Formula  Space group  Functional  Elastic constant C66 [GPa]
NiInNbTe₃  Cmcm  ML-DFT (r2SCAN)  15.5
Lu4InSe2  Cmcm  ML-r2SCAN+rVV10  63.9
In₄Fe₂Se₉S₃  P1  ML-r2SCAN+rVV10  17.8
TaNbPd  Pm  ML-DFT (r2SCAN)  77.4
ZrPtSiN  P4/nmm  ML-DFT (r2SCAN)  123.4
CuCoAuSe₃  P2₁/c  ML-DFT (r2SCAN)  25.0
LaCuSnCl  P4/nmm  ML-DFT (r2SCAN)  35.0
SrLaMg₂Rh  P4/mmm  ML-DFT (r2SCAN)  13.3